an ML model of the study of adsorption in HSE06+D4 (starting from r²SCAN's structures) predicts that a (103)-oriented surface of MgScTaNi2PtO9 (space group P2_1/m) has an adsorption energy of hydrogen from HSE06 with the D4 dispersion correction of -1.75 eV. ML-r2SCAN gives a (100)-oriented surface of CuBe2BS4 (space group Pmc2_1) a H adsorption energy (r2SCAN) of 1.05 eV.